Al21Te49S30 glass by ML-r2SCAN meta-GGA (remark: a learned potential made the glass) -> zero-frequency dielectric constant 19.5
BaSrLaBiO6 in P-1, (001) surface by ML-r2SCAN meta-GGA -> surface formation energy 0.92 J m⁻²
BaHfSi3O9 in P-6c2, Zr dopant on a Hf site (ZrHf) by ML-r²SCAN with HSE06 band edges (remark: further charges may be stable) -> acceptor ionization energy (0/-1) 6.24 eV
CeBe3Sb12Ru5 in C2 by ML-HSE06 hybrid DFT -> optical permittivity ε_opt 21.2
chalcopyrite magnesium germanium diphosphide, P-on-Mg antisite (PMg) by ML-DD-RSH-CAM (remark: further charges may be stable) -> acceptor ionization energy (0/-1) 1.60 eV
Ga2AsS4 in P4/nnc, diffusion of interstitial As, ion charge: 3, path: the easiest by ML-r²SCAN on a learned potential's paths -> migration energy 0.62 eV
Sc2Ni6SbTe3 in R-3m by ML-r2SCAN meta-GGA -> resistivity ρ at 300 K 65 μΩ cm
ZnSb2O4 in P42/mbc, interstitial Zn, in the growth that favours it most by ML-r²SCAN with HSE06 band edges (remark: further charges may be stable) -> formation energy with the Fermi level at midgap 2.20 eV
RuB2 on GaAs(110) by ML-r²SCAN with HSE06 band edges (remark: this method failed a lab check) -> n-type Schottky barrier 0.52 eV
SrMnGeO5 in P4_3 by ML-r²SCAN+U -> estimated band gap 1.84 eV
ScF3(110) [Pm-3m] on top of KBr(110) [Fm-3m] by ML-r²SCAN+rVV10 with HSE06 band edges -> valence band step from the substrate to the film -3.60 eV
Pnma Ni2Si(100) on Fm-3m Mg2Sn(110) by ML-r²SCAN+rVV10 (remark: this method failed a lab check) -> work of interfacial separation 2.39 J m⁻²
CaTe2 (010) surface in Pnnm by ML-r²SCAN+rVV10 -> valence band maximum below the vacuum level 5.04 eV
CSb7 in Fmmm, C migration by the vacancy mechanism, path: the easiest by ML-r²SCAN on a learned potential's paths -> migration energy 1.78 eV
BaCaS4O7 in Ibam by ML-r²SCAN+U -> me* 2.43 m0
Hg3NSe2 in C2 by ML-r²SCANh -> estimated band gap 1.51 eV